A fitted model's guesses for possibly hypothetical materials (not first-principles results):

At the ML-DFT (r2SCAN) level, Y₂Rh₅InSi₂ [P4/mbm, #127] shows an ε″ (interband, 0.5 eV) of 46.
At the ML-DFT (r2SCAN) level, MgIn [Pm-3m, #221] shows an ε″ (interband, 0.5 eV) of 21.4.
At the ML-DFT (r2SCAN) level, SrIn₄Al₈Mn [P4mm, #99] shows an ε″ (interband, 0.5 eV) of 93.
According to ML-DFT (r2SCAN), Au₃Si₂ [R-3m, #166] has an ε″ (interband, 0.5 eV) of 77.
According to ML-r2SCAN+rVV10, AgGe₂Al₄ [C2/m, #12] has an ε″ (interband, 0.5 eV) of 71.
At the ML-DFT (r2SCAN) level, ZrPtIr [P-6m2, #187] shows an ε″ (interband, 0.5 eV) of 31.1.
At the ML-DFT (r2SCAN) level, YTeSi [Imma, #74] shows an ε″ (interband, 0.5 eV) of 19.6.
At the ML-DFT (r2SCAN) level, Hf₃MgZrCu₄Au₁₆ [R3m, #160] shows an ε″ (interband, 0.5 eV) of 103.
At the ML-DFT (r2SCAN) level, Ti₂TaIr [P4/mmm, #123] shows an ε″ (interband, 0.5 eV) of 69.
At the ML-DFT (r2SCAN) level, Y2Si2ScSn3 [Cm] shows an ε″ (interband, 0.5 eV) of 57.
At the ML-DFT (r2SCAN) level, Ti8MnCrMo6 [P31m] shows an ε″ (interband, 0.5 eV) of 120.
At the ML-r2SCAN+rVV10 level, CuAuSn₂Se₄ [P6₃mc, #186] shows an ε″ (interband, 0.5 eV) of 13.9.
At the ML-DFT (r2SCAN) level, VMo₃Cr₄ [Pmmm, #47] shows an ε″ (interband, 0.5 eV) of 27.4.
According to ML-DFT (r2SCAN), Eu₂Rh₃Ge [Pmm2, #25] has an ε″ (interband, 0.5 eV) of 66.
According to ML-DFT (r2SCAN), Ca₂Sr₂As₂N [C2/m, #12] has an ε″ (interband, 0.5 eV) of 11.7.
According to ML-DFT (r2SCAN), Ca₂Ta₄Al₂Ag₂Ir₃ [C2/m, #12] has an ε″ (interband, 0.5 eV) of 47.
At the ML-DFT (r2SCAN) level, Mg₂ZnInRe₃B₄ [P2₁/m, #11] shows an ε″ (interband, 0.5 eV) of 29.2.
At the ML-DFT (r2SCAN) level, Sc₄Ir [I4/m, #87] shows an ε″ (interband, 0.5 eV) of 55.
At the ML-DFT (r2SCAN) level, CaPt₂In₇ [I4/mmm, #139] shows an ε″ (interband, 0.5 eV) of 77.
According to ML-DFT (r2SCAN), Mg2InCu2Ni4Au2 [R-3m] has an ε″ (interband, 0.5 eV) of 83.
According to ML-DFT (r2SCAN), LaCo₄Ru [P-6m2, #187] has an ε″ (interband, 0.5 eV) of 81.
According to ML-DFT (r2SCAN), Sr₂Cu₃Sn [Pmm2, #25] has an ε″ (interband, 0.5 eV) of 38.6.
At the ML-DFT (r2SCAN) level, Ba₆Hf₂SnPt₉ [P1, #1] shows an ε″ (interband, 0.5 eV) of 44.8.
According to ML-DFT (r2SCAN), Hf30Zn3Sn10Hg2 [C2/m] has an ε″ (interband, 0.5 eV) of 58.